Pt3Sr2O8 [P31m] by ML-DFT (r2SCAN) -> static dielectric constant 9.7
FeC4O4·2H2O [R-3] by ML-r²SCAN+U and HSE06 -> static dielectric constant 4.67
C9H12BNO4 [P2_1] by ML-r²SCAN and r²SCAN+rVV10 -> static dielectric constant 3.77
Ba3H5Br [Cmcm] by ML-r²SCAN+D4 -> static dielectric constant 11.2
Cu3TiEu3Pr4CaS12 [P2_1/c] by ML-HSEsol -> static dielectric constant 19.1
CdCu2GeS4 [I-4] by ML-r²SCAN and r²SCAN+rVV10 -> static dielectric constant 10.6
Mn2SrAs2 [I4/mmm] by ML-r²SCAN and HSE06 -> static dielectric constant 21.8
CuAlGe2N4 [Cmm2] by ML-DFT (r2SCAN) -> static dielectric constant 10.1
K2ErNb3O10 [P63/m] by ML-DFT (r2SCAN) -> static dielectric constant 26.4
MgKBr3 [Cccm] by ML-DFT (r2SCAN) -> static dielectric constant 8.4
Fe2Cu10Sb4S13 [I-42m] by ML-DFT (r2SCAN) -> static dielectric constant 15.6
Np2LiNa3O6 [P-1] by ML-DFT (r2SCAN) -> static dielectric constant 15.1